Estimated by a model fitted to DFT

When Na on Si's site next to Sn on C's site in 4H-SiC in P63mc is calculated with ML-predicted HSE06, the pairing energy ((Na$_{Si}$–Sn$_{C}$)$^{3+}$ from Na$_{Si}^{1+}$ + Sn$_{C}^{2+}$, positive if bound) is 2.88 eV.